Estimates for ideal, clean interfaces

LaMg(100)/InTe(111) | surrogate r²SCAN+rVV10 | work of separation 2.41 J/m²